compound	space group	theory	result
Ba₅Se₄S	I4/mmm	ML-r²SCAN+rVV10 and r²SCAN	highest polar LO phonon frequency 215 cm^-1
PtZnLa₂O₆	R3̄	ML-r2SCAN meta-GGA	ΘD from the first moment of the phonon DOS 575 K